Surrogate-model predictions

When CuZn(110) on YB6(111) (calcium hexaboride type) is calculated with ML-r²SCAN+rVV10 (remark: this method has passed no lab check, and failed one on pairs that react), the work of separation is 1.76 J/m^2.
When Li2PdO2(001) with a DyH2(110) overlayer is calculated with ML-r²SCAN+rVV10 (remark: this method failed a lab check: work of separation), the work of separation is 1.4 J/m^2.
When hexagonal BN(0001) with a SrZnO2(001) overlayer is calculated with ML-r²SCAN+rVV10, the work of separation is 0.58 J/m^2.
We ran ML-r²SCAN+rVV10 on NiGe(001) with a HfMo2(100) overlayer and found that its work of separation is 4.58 J/m^2.